# Values estimated by a neural network for possibly hypothetical materials

ML-r2SCAN run on Sr3Rh2O9 (space group P63/mmc) finished: predicted E_gap = 0.81 eV
ML-r2SCAN+rVV10 run on ordered LaSb0.25P0.75 (space group Pmmm) finished: predicted E_gap = 0.00 eV
ML-r2SCAN run on Th2In (space group I4/mcm) finished: predicted E_gap = 0.00 eV
ML-r2SCAN run on Dy2Cu8Si2PdAu2 (space group P21/m) (remark: 4f levels left out) finished: predicted E_gap = 0.00 eV
ML-r2SCAN run on Zr3Al3Zn2Pd3 (space group R-3m) finished: predicted E_gap = 0.00 eV
ML-r2SCAN+rVV10 run on Ca2Mg5Ag5 (space group Pmmm) finished: predicted E_gap = 0.00 eV
ML-r2SCAN+rVV10 run on CuS (space group I4/mcm) finished: predicted E_gap = 0.00 eV
ML-r2SCAN+rVV10 run on Sr6MoS (space group P-31m) finished: predicted E_gap = 0.00 eV